Machine-learning estimates, not calculations

Within ML-estimated HSE06, the Hf_Zn-H_i complex in InGaZnO4 in P2/m (an ordered alloy) is found to have a binding energy (Fermi level at mid-gap) of -0.48 eV.
A vacancy of In next to interstitial Cu in zinc-blende InP in F-43m was studied in ML-estimated HSE06 (remark: shallow levels aren't counted), where its charge transition level (+1/0) below the conduction band minimum equals 1.14 eV.